Estimates from a network trained on simulations for materials that may not exist (not first-principles results):

When amorphous As21Se49S30 is calculated with ML-r2SCAN+D3 (remark: a learned potential made the glass), the formation energy is 0.04 eV/atom.
When amorphous Si-Nb-O (cation ratio Si:Nb = 86:14) is calculated with ML-DFT (r2SCAN) (remark: a learned potential made the glass), the formation energy is -2.91 eV/atom.
When amorphous Te-Ga-Si-As (16 at.% Ga, 11 at.% Si and 10 at.% As, balance Te) is calculated with ML-r2SCAN+D3 (remark: a learned potential made the glass), the formation energy is -0.07 eV/atom.
We ran ML-r2SCAN+D3 on amorphous Si-Se-As (32 at.% Se and 19 at.% As, balance Si) (remark: a learned potential made the glass) and found that its formation energy is -0.21 eV/atom.
When amorphous Sb69La31 oxide is calculated with ML-DFT (r2SCAN) (remark: a learned potential made the glass), the formation energy is -2.30 eV/atom.
When amorphous Ge41Si19Se40 is calculated with ML-r2SCAN+D3 (remark: a learned potential made the glass), the formation energy is -0.09 eV/atom.
We ran ML-DFT (r2SCAN) on amorphous Al₂₀.₇Ge₁₅La₄.₉O₄₁.₆N₁₇.₈ (remark: a learned potential made the glass) and found that its formation energy is -2.27 eV/atom.
We ran ML-r2SCAN+D3 on amorphous Se-Sb-As (13 at.% Sb and 8 at.% As, balance Se) (remark: a learned potential made the glass) and found that its formation energy is 0.00 eV/atom.